Estimates, from a fitted model

# ML-estimated melting temperature [K]; ML-estimated atomic volume [Å³]; ML-estimated thermal conductivity [W m⁻¹ K⁻¹]; ML-estimated shear modulus [gigapascals]; ML-estimated highest optical phonon frequency [cm-1]
F (elemental fluorine) = 78.0 15.15 2.33 3.5 1100
BPd2.97S0.03 = 1408 12.53 35.6 55 530
CrInF6 = 1267 13.44 3.54 29 640
CrPb2Cl5 = 751 25.6 0.72 11 310
C2/m BaTeSe4 = 927 30.8 0.72 12 230
SrIn2Cl8 = 644 27.4 0.70 9 320
CsTaS2 = 1630 24.0 2.96 31 390
HfTe2Sn = 1356 28.2 11.0 24 160
Cmcm KCu2Cl3 = 547 23.7 0.442 8 250
HgHI = 348 27.9 0.78 5.2 1400
Nb4Pd = 1902 17.21 29.9 64 250
TiIn2O5 = 1969 12.19 4.37 71 780
KCs2InF6 = 1304 19.69 1.27 18 480
CdICl = 773 30.4 0.87 10 210
RbAlBr3 = 580 34.0 0.65 5.4 390
KIn5S8 = 1226 23.4 1.66 20 350
Ba0.031Sr0.969O = 2619 17.24 5.7 57 280
Pm-3m PdV = 1839 14.13 34.6 90 240
PrSc2Cu = 1025 23.9 5.1 19 210
R3m BIN = 642 23.7 4.26 10 2100
Eu2AsI = 1570 34.2 1.64 20 140
Mg3HfSe3O14 = 1315 12.54 2.91 44 940
PrMn2 = 1240 19.41 3.48 26 240
HInBr4 = 412 30.0 0.86 5.4 1200